Properties predicted by machine learning for known or invented materials (not first-principles results).

formula & symmetry & theory & remark & result \\
\hline
Sb(0001) deposited on LiF(110) & - & ML-r2SCAN+rVV10 & this method failed a lab check & work of separation 0.2 J/m² \\
Pd2MgIr & Fm-3m & ML-r2SCAN meta-GGA & without LO-TO splitting & top optical phonon 254 cm⁻¹ \\